compound, space group, method, remark, predicted direct band gap with SOC [eV]
Sb2O2(C4O4), C2/m, ML-r2SCAN+rVV10, -, 2.58
rhombohedral Na3LiCa9Cu3Sb4O24, R-3c, ML-GW (G₀W₀@r2SCAN), -, 3.32
monoclinic SrPb(PO4)2, C2/m, ML-GW (G₀W₀@r2SCAN), -, 4.88
rhombohedral Sm3O4F, R-3m, ML-HSE06 hybrid DFT, 4f levels left out, 5.75